Estimated by a model fitted to DFT

Fm-3m VN(100) on I41/amd Mg2NF(001)
functional: surrogate r2SCAN+rVV10
remark: this method failed a lab check: work of separation
work of separation: 2.4 J/m²

Sr(10-10) (P63/mmc)/VB(111) (Cmcm)
functional: surrogate r2SCAN+rVV10
work of separation: 2 J/m²

TaN(100) (Fm-3m)/SrTe(100) (Fm-3m)
functional: surrogate r2SCAN+rVV10
remark: this method failed a lab check: work of separation
work of separation: 0.8 J/m²

Cr(110) (Im-3m)/ThN(100) (Fm-3m)
functional: surrogate r2SCAN+rVV10
work of separation: 2.2 J/m²

YZn(100) (Pm-3m)/HfZrO4(001) (P21) [ferroelectric hafnia (100)]
functional: surrogate r2SCAN+rVV10
remark: this method failed a lab check: work of separation
work of separation: 3 J/m²

Ir(111) bonded to Sr-terminated SrSnO3(010)
functional: surrogate r2SCAN+rVV10
remark: this method failed a lab check: a work of adhesion's change between two substrates
work of separation: 1 J/m²

IrGe(011) (Pnma)/Nb2GaC(0001) (P63/mmc)
functional: surrogate r2SCAN+rVV10
work of separation: 4.2 J/m²

V3Sb(100) (Pm-3n)/Ni2Si(001) (Pnma)
functional: surrogate r2SCAN+rVV10
work of separation: 4.2 J/m²

MgAl2O4(100) (Fd-3m)/CuGaO2(01-12) (R-3m)
functional: surrogate r2SCAN+rVV10
work of separation: 1.8 J/m²

Zn(0001) (P63/mmc)/ZrTe(10-10) (P-6m2)
functional: surrogate r2SCAN+rVV10
work of separation: 0.6 J/m²

MnGa(001) (P4/mmm)/WN(10-10) (P-6m2)
functional: surrogate r2SCAN+rVV10
work of separation: 3.9 J/m²

NbP(001) (I41md)/TaMoN(001) (P4/nmm)
functional: surrogate r2SCAN+rVV10
work of separation: 2.7 J/m²

Cr2O3(01-12) (R-3c)/Sr2Sn(100) (Pnma)
functional: surrogate r2SCAN+rVV10
work of separation: 1.8 J/m²

Imma BaPbO3(121) on F-43m GaSb(110)
functional: surrogate r2SCAN+rVV10
work of separation: 2 J/m²

Nb2Se(100) (C2/m)/Ba2PbO4(110) (I4/mmm)
functional: surrogate r2SCAN+rVV10
remark: this method failed a lab check: work of separation
work of separation: 2.1 J/m²

Ir(001) bonded to PtCoO2(01−12)
functional: surrogate r2SCAN+rVV10
remark: this method has passed no lab check, and failed one on pairs that react
work of separation: 3.1 J/m²

R-3c GaF3(01-12) on C2/c Ta2O5(110)
functional: surrogate r2SCAN+rVV10
work of separation: 0.7 J/m²

Cr(110) bonded to TaSi2(10−11)
functional: surrogate r2SCAN+rVV10
remark: this method has passed no lab check, and failed one on pairs that react
work of separation: 4.3 J/m²

NbSe2(0001) (P63/mmc)/Nb3Si2(100) (P4/mbm)
functional: surrogate r2SCAN+rVV10
work of separation: 2.1 J/m²

I41/amd Sn(110) on Fd-3m TiW(100) [bcc (100)]
functional: surrogate r2SCAN+rVV10
work of separation: 3.1 J/m²

CaGeN2(110) (I-42d)/GeSb2Te4(0001) (R-3m)
functional: surrogate r2SCAN+rVV10
work of separation: 0.4 J/m²

TaO2(100) (P42/mnm)/MgCN2(01-12) (R-3m)
functional: surrogate r2SCAN+rVV10
remark: this method failed a lab check: work of separation
work of separation: 1.1 J/m²

Cmcm TiSi2(010) on P-43m Cu3TaSe4(100)
functional: surrogate r2SCAN+rVV10
remark: this method failed a lab check: work of separation
work of separation: 1.4 J/m²

Li(110) bonded to YTaO4(010)
functional: surrogate r2SCAN+rVV10
remark: this method failed a lab check: a work of adhesion's change between two substrates
work of separation: 1.2 J/m²

Ir(111) bonded to BaSO4(100)
functional: surrogate r2SCAN+rVV10
remark: this method failed a lab check: a work of adhesion's change between two substrates
work of separation: 0.6 J/m²

Cs2S3(010) (Cmc21)/SiS2(010) (Ibam)
functional: surrogate r2SCAN+rVV10
work of separation: 0.2 J/m²

Mo3B2(201) (P4/mbm)/Ni3Sn4(001) (C2/m)
functional: surrogate r2SCAN+rVV10
work of separation: 2.8 J/m²

NiAl(111) (Pm-3m)/InBi(001) (P4/nmm)
functional: surrogate r2SCAN+rVV10
work of separation: 2.1 J/m²

TiTc(100) (Pm-3m)/PdCoO2(01-15) (R-3m)
functional: surrogate r2SCAN+rVV10
work of separation: 4.1 J/m²

Fe3Si(100) (Fm-3m)/Al2O3(100) (C2/m)
functional: surrogate r2SCAN+rVV10
remark: this method failed a lab check: work of separation
work of separation: 1.7 J/m²

ZnO(10-10) (P63mc)/OsAs2(010) (Pnnm)
functional: surrogate r2SCAN+rVV10
work of separation: 1.3 J/m²

P-31m Ta2N(10-10) on Fm-3m Rb2S(111)
functional: surrogate r2SCAN+rVV10
remark: this method failed a lab check: work of separation
work of separation: 0.8 J/m²